# Properties predicted by machine learning (not calculations)

When the neutral Na vacancy in Na₂HgGeTe₂S₂ (C2) (Na-rich conditions) is calculated with ML-r²SCAN, the formation energy is 2.7 eV.
We ran ML-r²SCAN on the neutral O vacancy in TmMoO₄ (thulium molybdenum oxide) (P1̄) (O-rich conditions) and found that its formation energy is 4.8 eV.